Output of a DFT surrogate for possibly hypothetical materials (not first-principles results).

crystal, symmetry, case, theory, remark, result
amorphous Y55Si41Sr4 oxide, -, -, an ML model of a learned potential, -, mass density (ρ) 4.13 g/cc
monoclinic Na2LuAsO4, P21/c, -, ML-r²SCAN+U and PBEsol+U, -, ε∞ 3.52
Lu12W2O21, P-1, -, ML-r2SCAN meta-GGA, -, effective mass of holes 13.6 m₀
CaGa electrode on a-HfO2, -, -, ML-r2SCAN meta-GGA, a learned potential made the glass; this method failed a lab check, effective work function 3.25 eV
triclinic NaBa7Fe2Pt3Nb3O24, P-1, -, ML-PBEsol+U, without LO-TO splitting, maximum zone-center phonon frequency (no LO-TO splitting) 793 cm^-1
"β-Ga0.5Al1.5O3–β-Ga0.75Al1.25O3 heterointerface, pseudomorphic on β-Al0.5In0.25Ga1.25O3(010)", -, -, an ML model of a dielectric-dependent hybrid + SOC, this method failed a lab check, valence band offset ΔEv (positive if lower in the second layer) -0.07 eV
Y7PBr12, R-3, -, ML-r²SCAN+rVV10, -, predicted energy band gap 0.00 eV
"crystalline W3Al electrode on a-Al2O3, with 7 interfacial O atoms per nm²", -, -, ML-r2SCAN meta-GGA, a learned potential made the glass; this method failed a lab check, effective work function 4.55 eV
monoclinic Ra6PtTi5O18, C2/m, -, ML-r2SCAN meta-GGA, without LO-TO splitting, maximum zone-center phonon frequency (no LO-TO splitting) 777 cm^-1
orthorhombic Mg5Rh2Au, Pbam, (100) slab, ML-r2SCAN meta-GGA, -, electron work function 3.65 eV
cubic ZrV, Pm-3m, (110) slab, ML-r2SCAN meta-GGA, -, electron work function 4.07 eV
cubic Co2MnSi (110)/rhombohedral AgScO2 (0001) Schottky contact, -, -, ML-r²SCAN+rVV10 with HSE06 band edges, this method failed a lab check, barrier height ΦBn 2.78 eV
P4/nmm NdSF(001) on I41/a CaZnF4(112), -, -, ML-r²SCAN+rVV10 with HSE06 band edges, 4f levels left out, valence band offset ΔEv (positive if lower in the substrate) 3.65 eV
Cd2Nb2O7, R3, -, ML-HSE06 hybrid DFT, -, ε∞ 4.82
trigonal Ni2CrO2, P-3m1, (01-11) slab, ML-r2SCAN meta-GGA, -, electron work function 3.95 eV
YSiB glass (atomic ratio Y:Si:B = 26:66:8), -, -, ML-r2SCAN meta-GGA, a learned potential made the glass, mass density (ρ) 4.17 g/cc
SrBiTe2F, Pmn21, (010) surface, ML-r²SCAN+rVV10, -, valence band maximum below the vacuum level 5.14 eV
Sc2WO6, Pm, at 300 K, ML-r2SCAN meta-GGA, -, lattice thermal conductivity κl in the absence of isotopic disorder 5.9 W m⁻¹ K⁻¹
YAgSe2, P-3m1, -, ML-r2SCAN meta-GGA, -, electron band mass 0.57 m₀
GeSe glass (atomic ratio Ge:Se = 56:44), -, -, ML-r2SCAN meta-GGA, a learned potential made the glass, DC dielectric constant 21.5
tetragonal CsHf10Te4, P4/mmm, -, ML-r²SCAN+rVV10, -, B0 55 GPa
Co2NiSi, Fm-3m, (301) surface, ML-r2SCAN meta-GGA, -, electron work function 4.71 eV
Sm5Pt2In, I4/mcm, "neutral Pt vacancy, Pt-rich", ML-r2SCAN meta-GGA, -, formation energy 3.26 eV
monoclinic VRu2Ir6, C2/m, "neutral vacancy on the Ir sublattice, Ir-rich", ML-r2SCAN meta-GGA, -, formation energy 2.16 eV